These calculated values have been blurred a little, so none is exact

When F on O's site next to Lu on Hf's site in monoclinic HfO2 is calculated with approximate HSE06, the pair binding energy at total charge 0 is 0.49 eV. When a F_i interstitial next to an O_i interstitial in 4H-SiC is calculated with approximate HSE06, the binding energy for E_F pinned at mid-gap is 1.49 eV. When substitutional Y on the Al sublattice beside a C_Al substitution in α-Al2O3 (space group R-3c) is calculated with approximate HSE06, the reaction energy gain for C_Al(+2) + Y_Al(0) → C_Al–Y_Al(+2) is 0.92 eV. We ran approximate HSE06 on a vacancy on the Si sublattice in the first coordination shell of a single Te atom replacing Si in diamond cubic Si and found that its binding energy (positive if they attract) (Fermi level at the valence band's top) is 1.74 eV. We ran approximate HSE06 on a nearest-neighbor pair of carbon in place of one oxygen atom and an aluminum atom occupying a gallium site in monoclinic Ga2O3 (remark: Al_Ga–C_O(+2) has rearranged away from the named sites; the host may rearrange around Al_Ga–C_O(+2); the host may rearrange around C_O(+2)) and found that its energy gain upon Al_Ga(0) + C_O(+2) → Al_Ga–C_O(+2) is 0.21 eV. We ran approximate HSE06 on the C_B-C_B complex in cubic BN and found that its binding energy of the complex formed via C_B(+1) + C_B(+1) → C_B–C_B(+2) is -0.54 eV. When S at an O site next to a Li_i interstitial in α-quartz SiO2 is calculated with approximate HSE06 (remark: the host may rearrange around S_O–Li_i(-1); the host may rearrange around Li_i(-1)), the binding energy of the pair in charge state -1 is 0.49 eV. We ran approximate HSE06 on the N_S-N_S pair in 2H-MoS2 (space group P63/mmc) (remark: N_S–N_S(-2) has its parts in two layers) and found that its reaction energy gain for N_S(-1) + N_S(-1) → N_S–N_S(-2) is 0.24 eV. We ran approximate HSE06 on the H_i defect next to the V_Cd defect in cubic CdTe and found that its fixed-charge binding energy (q = -1) is 1.42 eV.